A fitted model's guesses for known or invented materials

| Crystal | Symmetry | Functional | Predicted energy band gap [eV] |
|---|---|---|---|
| CaCo2Cs3F15Zn2 | P-3m1 | ML-HSE06 hybrid DFT | 4.03 |
| gallium hafnium fluoride GaHfF7 | Pca2_1 | ML-HSE06 hybrid DFT | 8.51 |
| Mn5MoO13 | C2 | ML-HSE06 hybrid DFT | 2.77 |
| Mg5S4Te | P3m1 | ML-HSE06 hybrid DFT | 1.70 |
| rubidium tungsten oxide Rb2W2O7 | C2/c | ML-HSE06 hybrid DFT | 5.89 |
| strontium niobium oxide Sr4Nb2O9 | P2_1/c | ML-HSE06 hybrid DFT | 4.82 |
| AgCaNOSn | R3m | ML-HSE06 hybrid DFT | 1.79 |
| Sc2HfGa5 intermetallic | I4mm | ML-HSE06 hybrid DFT | 0.00 |
| Te6S3O20 | Pm | ML-HSE06 hybrid DFT | 4.42 |
| magnesium zinc telluride MgZn4Te5 | Cmc2_1 | ML-HSE06 hybrid DFT | 2.49 |
| Mg2C2Cl3 | P-1 | ML-HSE06 hybrid DFT | 2.95 |
| FORu | Pbca | ML-HSE06 hybrid DFT | 1.20 |
| CrGd6S14Si2 | P1 | ML-GW (G0W0 from HSE06) | 2.08 |
| BI3Rb4 | Cmmm | ML-HSE06 hybrid DFT | 2.06 |
| Ta8InBi intermetallic | I4mm | ML-HSE06 hybrid DFT | 0.00 |
| O16P5Sb2 | C222_1 | ML-DD-RSH-CAM with spin-orbit coupling | 2.85 |